compound; symmetry; theory; remark; result
MgNaRbP2O7; Cmc21; ML-HSE; -; electronic permittivity 2.22
Zn5Ga2Cd3O11; F-43m; ML-HSE; -; predicted band gap 2.13 eV
Al0.8125Ga0.1875P/Zn0.875Mg0.125S heterojunction on In0.1875Ga0.8125P(001); -; ML-HSE06 + spin-orbit coupling; this method failed a lab check; electron barrier from the first layer into the second 0.33 eV
MAX-phase Ti2AlN(0001) contact to tetragonal SrMoO4(101); -; ML-r²SCAN+rVV10 with HSE06 band edges; this method failed a lab check; electron barrier 0.36 eV